Properties predicted by machine learning (not calculations):

## hexagonal Ca3Sn2S7 (P63)
ML-HSE06 results
predicted energy band gap: 2.83 eV

## orthorhombic ZrZnSi (Pnma), (210)-oriented surface
ML-r2SCAN results
E_vac − E_F: 4.30 eV

## monoclinic YMn3Fe3Ge6 (Cm), (010)-oriented surface
ML-r2SCAN results
H2O adsorption energy (r2SCAN): -0.95 eV

## orthorhombic Ag2WO4 (Pnnm), v_O
ML-DD-RSH-CAM results
remark: further charges may be stable
ε(0/−) − E_v: 3.06 eV

## monoclinic PSe2 (C2), (P_Se + Se_P) defect complex, charge: 0
ML-r²SCAN+rVV10 results
formation energy of a close antisite pair: 1.20 eV

## In0.125Ga0.875As/In0.1875Al0.375Ga0.4375As0.75Sb0.25 on AlAs(001)
ML-HSE06 + spin-orbit coupling results
remark: this method failed a lab check
ΔE_c (second layer relative to the first layer): 0.39 eV

## Si0.66Ta0.23Y0.11O2.06 glass
an ML model of a learned potential results
mass per unit volume: 3.66 g/cm³

## ZrBScOxNy glass (Zr:B:Sc = 49:34:17, O:N = 64:36)
ML-r2SCAN results
remark: a learned potential made the glass
static dielectric constant ε_0: 19.5

## Th5Ni2Ge (I4/mcm)
ML-r2SCAN results
enthalpy of formation: -0.39 eV/atom

## monoclinic C18H16 (C2/c), at 300 K
ML-r2SCAN results
isotope-pure lattice thermal conductivity (LTC): 2.20 W/mK

## tetragonal Ti6V3CuP6N (P4/mmm), (001)-oriented surface
an ML model of the study of adsorption in HSE06+D4 (starting from r²SCAN's structures) results
E_ads of CO (HSE06+D4): -1.03 eV

## Ga0.5625In0.4375P/Ge heterostructure (substrate: InP(001))
ML-HSE06 + spin-orbit coupling results
remark: this method failed a lab check
ΔE_v (first layer relative to the second layer): -0.85 eV

## Ga0.4375Al0.5625N/InP heterostructure (substrate: GaN(0001))
ML-HSE06 + spin-orbit coupling results
remark: this method failed a lab check
ΔE_v (first layer relative to the second layer): -1.02 eV

## rhombohedral LuZrO3F (R-3m)
ML-HSE06 results
predicted energy band gap: 5.53 eV

## tetragonal BeGeP2 (I-42d), Li_Be
ML-r²SCAN with HSE06 band edges results
remark: further charges may be stable
ε(0/−) − E_v: 0.04 eV

## Y2Mg4Te2Se5 (Pmmm)
ML-r²SCAN+rVV10 results
modulus of rigidity (G): 32.8 GPa